Estimates from a network trained on simulations for possibly hypothetical materials (not simulated directly).

- Zn₀.₆₂₅Cd₀.₃₇₅S/Si₀.₁₂₅Ge₀.₈₇₅ interface grown on Si₀.₇₅Ge₀.₂₅(001): ML-HSE06 with spin–orbit coupling (remark: this method failed a lab check) conduction-band edge of the second layer above that of the first layer 0.22 eV
- AlAs0.875Sb0.125/In0.125Ga0.875As0.8125P0.1875 on GaAs(001): ML-HSE06 with spin–orbit coupling (remark: this method failed a lab check) conduction-band edge of the second layer above that of the first layer -0.08 eV
- In₀.₅Al₀.₅P/AlAs₀.₄₃₇₅P₀.₅₆₂₅ interface grown on Si₀.₅Ge₀.₅(001): ML-HSE06 with spin–orbit coupling (remark: this method failed a lab check) conduction-band edge of the second layer above that of the first layer -0.21 eV
- Zn₀.₁₂₅Cd₀.₈₇₅Te/MgTe interface grown on Zn₀.₅Mg₀.₅Te(110): ML-HSE06 with spin–orbit coupling (remark: this method failed a lab check) conduction-band edge of the second layer above that of the first layer 0.93 eV
- ZnSe/Zn₀.₁₂₅Mg₀.₈₇₅S₀.₃₇₅Se₀.₆₂₅ interface grown on ZnS(001): ML-HSE06 with spin–orbit coupling (remark: this method failed a lab check) conduction-band edge of the second layer above that of the first layer 0.03 eV
- In₀.₆₈₇₅Ga₀.₃₁₂₅As₀.₆₈₇₅Sb₀.₃₁₂₅/GaSb interface grown on InP₀.₈₇₅Sb₀.₁₂₅(001): ML-HSE06 with spin–orbit coupling (remark: this method failed a lab check) conduction-band edge of the second layer above that of the first layer 0.85 eV
- Si₀.₁₂₅Ge₀.₈₇₅/Si₀.₉₃₇₅Sn₀.₀₆₂₅ interface grown on Ge(001): ML-HSE06 with spin–orbit coupling (remark: this method failed a lab check) conduction-band edge of the second layer above that of the first layer -0.66 eV
- In₀.₀₆₂₅Al₀.₉₃₇₅P/In₀.₅₆₂₅Ga₀.₄₃₇₅As interface grown on In₀.₄₉Ga₀.₅₁As(001): ML-HSE06 with spin–orbit coupling (remark: this method failed a lab check) conduction-band edge of the second layer above that of the first layer -0.30 eV
- In₀.₂₅Al₀.₆₂₅Ga₀.₁₂₅As/Al₀.₁₂₅Ga₀.₈₇₅Sb interface grown on In₀.₄₃₇₅Al₀.₅₆₂₅As(001): ML-HSE06 with spin–orbit coupling (remark: this method failed a lab check) conduction-band edge of the second layer above that of the first layer 0.16 eV
- AlAs₀.₁₂₅Sb₀.₈₇₅/Al₀.₄₃₇₅Ga₀.₅₆₂₅As₀.₂₅Sb₀.₇₅ interface grown on InP(001): ML-HSE06 with spin–orbit coupling (remark: this method failed a lab check) conduction-band edge of the second layer above that of the first layer 0.14 eV
- Hg0.5625Zn0.4375Te/In0.5625Al0.4375As on InP(001): ML-HSE06 with spin–orbit coupling (remark: this method failed a lab check) conduction-band edge of the second layer above that of the first layer 0.03 eV
- AlSb/CdSe on InP(001): ML-HSE06 with spin–orbit coupling (remark: this method failed a lab check) conduction-band edge of the second layer above that of the first layer -1.06 eV
- In₀.₇₅Ga₀.₂₅As/In₀.₄₃₇₅Ga₀.₅₆₂₅P interface grown on GaAs(001): ML-HSE06 with spin–orbit coupling (remark: this method failed a lab check) conduction-band edge of the second layer above that of the first layer 0.74 eV
- In₀.₄₃₇₅Ga₀.₅₆₂₅As/In₀.₆₂₅Al₀.₀₆₂₅Ga₀.₃₁₂₅As₀.₇₅Sb₀.₂₅ interface grown on InAs(001): ML-HSE06 with spin–orbit coupling (remark: this method failed a lab check) conduction-band edge of the second layer above that of the first layer 0.10 eV
- AlAs0.8125Sb0.1875/GaAs on In0.5Al0.5As(001): ML-HSE06 with spin–orbit coupling (remark: this method failed a lab check) conduction-band edge of the second layer above that of the first layer -0.40 eV
- In0.75Ga0.25As/GaSb on GaAs0.5Sb0.5(001): ML-HSE06 with spin–orbit coupling (remark: this method failed a lab check) conduction-band edge of the second layer above that of the first layer 0.97 eV